Compound	Space group	Theory	Crystallographic density Dx [g/cc]
monoclinic GeFe2Pt3	Cm, no. 8	ML-r2SCAN meta-GGA	14.7
rhombohedral CrGeN	R-3m, no. 166	ML-vdW-DF-cx	6.67
GdSn6SbRu3	F-43m	ML-r2SCAN meta-GGA	8.53
tetragonal ZrGeRh2	P4/mmm, no. 123	ML-r2SCAN meta-GGA	9.8
tetragonal CaLa3Rh4	P4/mmm, no. 123	ML-r2SCAN meta-GGA	8.18
monoclinic Ru3Au2Pd	C2/m, no. 12	ML-r2SCAN meta-GGA	14.8
monoclinic Y2GaHf3N3	C2/m, no. 12	ML-r2SCAN meta-GGA	9.7
cubic Tb3In6Ga2	Im-3m, no. 229	ML-r2SCAN meta-GGA	8.33